Output of a DFT surrogate for possibly hypothetical materials (not simulated directly)

- Cmc21 MoP2(010) on Pm-3m ThTe(111): ML-r2SCAN+rVV10 (remark: this method failed a lab check) work of separation W_sep 2.54 J m⁻²
- Ni(111)/Sb₂Se₃(100) junction: ML-r2SCAN+rVV10 (remark: this method failed a lab check) work of separation W_sep 1.69 J m⁻²
- ZrTe₂(0001)/ScNiSb(110) junction: ML-r2SCAN+rVV10 (remark: this method failed a lab check) work of separation W_sep 0.83 J m⁻²
- Ge(110)/Cs₂PtCl₆(110) junction: ML-r2SCAN+rVV10 (remark: this method failed a lab check) work of separation W_sep 0.56 J m⁻²
- Ba₃SnO(100)/tetragonal MoO₂(100) junction: ML-r2SCAN+rVV10 (remark: this method failed a lab check) work of separation W_sep 1.97 J m⁻²
- P63/mmc WB2(0001) on F-43m TiNiSn(110): ML-r2SCAN+rVV10 (remark: this method failed a lab check) work of separation W_sep 4.36 J m⁻²
- SrF₂(111)/BiCuS₂(100) junction: ML-r2SCAN+rVV10 (remark: this method failed a lab check) work of separation W_sep 0.35 J m⁻²
- Ni(100)/YTaO₄(010) junction: ML-r2SCAN+rVV10 (remark: this method failed a lab check) work of separation W_sep 1.30 J m⁻²
- Fd-3m Ge(110) on Fm-3m NaI(100): ML-r2SCAN+rVV10 (remark: this method failed a lab check) work of separation W_sep 0.25 J m⁻²
- Ba₃As₂O₈(01-15)/Cu₂ZnSnS₄(001) junction, lattice match 3: ML-r2SCAN+rVV10 (remark: this method failed a lab check) work of separation W_sep 0.86 J m⁻²
- hexagonal CdS(10-10)/Sr₂B₂O₅(001) junction: ML-r2SCAN+rVV10 (remark: this method failed a lab check) work of separation W_sep 0.73 J m⁻²
- IrO₂(110)/TaNi₂(112) junction: ML-r2SCAN+rVV10 (remark: this method failed a lab check) work of separation W_sep 4.16 J m⁻²
- GaF₃(01-12)/Ge(111) junction: ML-r2SCAN+rVV10 (remark: this method failed a lab check) work of separation W_sep 0.85 J m⁻²
- RbNdO₂(10-14)/Sr₄As₂O(001) junction: ML-r2SCAN+rVV10 (remark: this method failed a lab check) work of separation W_sep 0.71 J m⁻²
- Fm-3m Co2MnSi(110) on Pnma PbCl2(001): ML-r2SCAN+rVV10 (remark: this method failed a lab check) work of separation W_sep 0.78 J m⁻²
- YB₄(100)/AgLaOS(001) junction: ML-r2SCAN+rVV10 (remark: this method failed a lab check) work of separation W_sep 2.38 J m⁻²